Estimated by a model fitted to DFT

Q: What does surrogate HSE give for Cd on In's site next to Sc on In's site in zinc-blende InP in F-43m?
A: The binding energy (positive if they attract) (Fermi level at the conduction band's bottom) is 0.01 eV.

Q: What does ML-predicted r²SCAN give for diffusion of the Nb$_{Si}$-V$_{Si}$ complex in Si (q=-1)?
A: The migration barrier is 2.05 eV.

Task: estimate the surrogate HSE result for Ca on Si's site next to Cd on Si's site in α-quartz SiO2 in P3221 (remark: shallow levels aren't counted).
Answer: transition level above valence band (0/-1) 2.57 eV

Task: estimate the ML-predicted HSE result for a vacancy of Si next to interstitial K in 4H-SiC in P63mc (remark: shallow levels aren't counted).
Answer: transition level above valence band (-2/-3) 2.58 eV